* RbTb2AsTe2 (space group P-3m1): ML-HSE06 (remark: 4f levels left out) estimated band gap 0.84 eV
* rhombohedral MgCa4O5 (space group R-3m): ML-HSE06 estimated band gap 5.45 eV